ML estimates (not simulated directly)

formula  space group  system  theory  remark  result
Sr₂Ir₂ZnCo  Ibam, orthorhombic  -  ML-DFT-r2SCAN  -  reflectance (550 nm) 53 %
Nb₂N₃Ga  P6₃/mmc, hexagonal  -  ML-DFT-r2SCAN  -  lowest plasma frequency 1.1 eV
Li₃Sc₃HfSe₈  R3̄m, rhombohedral  -  ML-DFT-r2SCAN  -  estimated least direct gap 1.3 eV
BaHfN₂  P4/nmm, tetragonal  interstitial N (Nᵢ), in the growth that favours it most  ML-r2SCAN with HSE06 band edges  further charges may be stable  formation energy with Fermi level at valence band top (charge -1) 4.1 eV